Estimates, from a fitted model

For each compound: ML-estimated C_44 [GPa]; ML-estimated thermal conductivity κ [W/(m K)]; ML-estimated volume per atom [Å³]
Cu0.98Au0.02 75 335 11.9
potassium rubidium bromide (KRbBr2) 4.41 2.06 39
Li-Ga-Sn compound LiGaSn 37.9 5.6 21
rubidium cesium chromium oxide (Rb3CsCr2O8) 9.9 1.22 19.2
cubic rubidium potassium fluoride (Rb0.05K0.95F) (Fm-3m, no. 225) 11.7 4.06 19.5
Hf0.81La0.19O1.909 84 2.54 12.6
Mo3Sb5.82Te1.18 (Im-3m) 71 3.77 22
Ce5In3 26.5 1.42 31
AgBSe2 16.8 1.03 19.1
Ti(WS4)2 (P213) 13.2 2.27 26
Sr4YbCuSi6Ni2 44.9 7.0 21
Li-Gd compound Li3Gd 11.5 16.4 24
SiMo5P2 126 15.5 14.1
LaIn 35.9 13.2 31
cesium barium fluoride (CsBaF3) 13.8 1.55 24
tetragonal niobium selenide (Nb5Se2) (I4/mmm, no. 139) 58 9.3 18.0
Pd-Rh compound Pd3Rh 95 70 14.5
Cs2SBr6 8.5 0.56 34
hexagonal F2 (P6_3/mmc, no. 194) 1.35 2.47 15.1
Ni2B3Br13 5.1 1.24 27
strontium platinum sulfide (SrPt2S3) 23.6 2.75 22
TeF6 (tellurium hexafluoride) 5.7 1.91 15.2
Tb-Nb compound TbNb 25.5 16.8 24